# Properties predicted by machine learning for real and hypothetical materials (not first-principles results)

CaAs2O4 in C2/m was studied in ML-hybrid DFT (HSE06), where its estimated band gap equals 4.62 eV.
Within ML-hybrid DFT (HSE06), orthorhombic Ca$_{2}$ZnAs$_{2}$ in Cmc2$_{1}$, no. 36 is found to have an estimated band gap of 1.47 eV.
Within ML-hybrid DFT (HSE06), LuNdF6 in C2 (remark: 4f levels left out) is found to have an estimated band gap of 9.72 eV.
orthorhombic Mg$_{2}$ThS$_{4}$ in Imma, no. 74 was studied in ML-hybrid DFT (HSE06), where its estimated band gap equals 3.02 eV.
Within ML-hybrid DFT (HSE06), cubic Sr$_{2}$RuH$_{6}$ in Fm$\bar{3}$m, no. 225 is found to have an estimated band gap of 3.80 eV.
Within ML-hybrid DFT (HSE06), orthorhombic VO(AsO$_{4}$) in Ima2, no. 46 is found to have an estimated band gap of 3.52 eV.
Within ML-hybrid DFT (HSE06), monoclinic Zn$_{8}$Hg$_{6}$AlIrTe$_{16}$ in Cm, no. 8 is found to have an estimated band gap of 0.69 eV.
Zn3Al2As2Se2S in C2/m was studied in ML-DD-r2SCANH with spin-orbit coupling, where its estimated band gap equals 2.59 eV.
monoclinic CaNaBiS$_{3}$ in P2$_{1}$/m, no. 11 was studied in ML-hybrid DFT (HSE06), where its estimated band gap equals 2.51 eV.
Within ML-hybrid DFT (HSE06), cubic TiRh$_{2}$Zn in Fm$\bar{3}$m, no. 225 is found to have an estimated band gap of 0.00 eV.
rhombohedral TbCuO$_{2}$ in R$\bar{3}$m, no. 166 was studied in ML-hybrid DFT (HSE06) (remark: 4f levels left out), where its estimated band gap equals 3.95 eV.
orthorhombic Pt$_{3}$Au$_{2}$Bi$_{2}$ in Cmmm, no. 65 was studied in ML-hybrid DFT (HSE06), where its estimated band gap equals 0.00 eV.